Surrogate-model predictions

SrN2O6 (110) (Pa-3)/ErNiSb (110) (F-43m) stack
functional: ML-estimated r²SCAN+rVV10
work of separation: 1.06 J/m²

Ba2ZrS4 (001) (I4/mmm)/InNbO4 (110) (P2/c) stack
functional: ML-estimated r²SCAN+rVV10
work of separation: 1.07 J/m²

Ca2SnO4 (101) (Pbam)/SiO2 (100) (P4_12_12) stack
functional: ML-estimated r²SCAN+rVV10
work of separation: 2.89 J/m²

HfN (100) (Fm-3m)/HfSiO4 (101) (I4_1/amd) stack
functional: ML-estimated r²SCAN+rVV10
remark: this method failed a lab check: work of separation
work of separation: 1.84 J/m²

BaNb4O6 (001) (P4/mmm)/Na (110) (Im-3m) stack
functional: ML-estimated r²SCAN+rVV10
work of separation: 1.16 J/m²

Pt2B (0001) (P6_3/mmc)/NdSb (100) (Fm-3m) stack
functional: ML-estimated r²SCAN+rVV10
work of separation: 2.37 J/m²

YSi2 (103) (I4_1/amd)/RuGa2 (001) (Fddd) stack
functional: ML-estimated r²SCAN+rVV10
remark: this method failed a lab check: work of separation
work of separation: 2.33 J/m²

SrNiF6 (11-20) (R-3m)/Mg2Si (111) (Fm-3m) stack
functional: ML-estimated r²SCAN+rVV10
work of separation: 4 J/m²

YGe (001) (Cmcm)/Co2Si (001) (Pnma) stack
functional: ML-estimated r²SCAN+rVV10
work of separation: 2.58 J/m²

MgB2 (10-11) (P6/mmm)/In (101) (I4/mmm) stack
functional: ML-estimated r²SCAN+rVV10
work of separation: 1.4 J/m²

R-3m RbTmS2(0001) on I4/mmm Sr4As2O(110)
functional: ML-estimated r²SCAN+rVV10
work of separation: 0.7 J/m²

Ti3AlN (100) (Pm-3m)/Pt (110) (Fm-3m) stack
functional: ML-estimated r²SCAN+rVV10
work of separation: 5.24 J/m²

Sc (0001) on a LiGaO2 (010) substrate
functional: ML-estimated r²SCAN+rVV10
remark: this method failed a lab check: a work of adhesion's change between two substrates
work of separation: 3.57 J/m²

Ta (110) on a Sr-terminated SrHfO3 (010) substrate
functional: ML-estimated r²SCAN+rVV10
remark: this method failed a lab check: a work of adhesion's change between two substrates
work of separation: 1.48 J/m²

I-42d CuGaSe2(110) on P4/nmm BaHI(001)
functional: ML-estimated r²SCAN+rVV10
work of separation: 0.18 J/m²

LaBi (100) (Fm-3m)/Mo5Si3 (100) (I4/mcm) stack
functional: ML-estimated r²SCAN+rVV10
work of separation: 2.19 J/m²

Pm-3m LuPd(100) on R-3m NaHoS2(10-14)
functional: ML-estimated r²SCAN+rVV10
remark: this method failed a lab check: work of separation
work of separation: 1.49 J/m²

P63mc ZnO(11-20) on P2/c YTaO4(001)
functional: ML-estimated r²SCAN+rVV10
work of separation: 1.99 J/m²

Fm-3m Au(111) on R-3 MgPdF6(0001)
functional: ML-estimated r²SCAN+rVV10
remark: this method failed a lab check: work of separation
work of separation: 0.95 J/m²

InGaSb2 (112) (P-4m2) [zincblende (110)]/Ba3P4 (100) (Fdd2) stack
functional: ML-estimated r²SCAN+rVV10
work of separation: 0.82 J/m²

Pm-3m Ti3InN(100) on P42/mnm Ti2N(110)
functional: ML-estimated r²SCAN+rVV10
work of separation: 4.13 J/m²

NdMg2 (111) (Fd-3m)/NbB2 (0001) (P6/mmm) stack
functional: ML-estimated r²SCAN+rVV10
work of separation: 3.73 J/m²

Cu (100) (Fm-3m)/CoSn (10-10) (P6/mmm) stack
functional: ML-estimated r²SCAN+rVV10
work of separation: 3.02 J/m²

I4/mcm Zr2Ni(110) on R-3m Sr2NI(10-14)
functional: ML-estimated r²SCAN+rVV10
remark: this method failed a lab check: work of separation
work of separation: 1.47 J/m²